Machine-learning estimates, not calculations

wurtzite GaN, Ga vacancy beside S substituting for N by ML-estimated HSE06 (remark: shallow levels aren't counted) => transition level above valence band (+1/0) 1.01 eV
α-Al2O3, nearest-neighbour configuration of one Na atom in an interstitial position and La substituting for Al by ML-predicted HSE06 (remark: shallow levels aren't counted) => (+1/-1) level measured from the valence band maximum 7.43 eV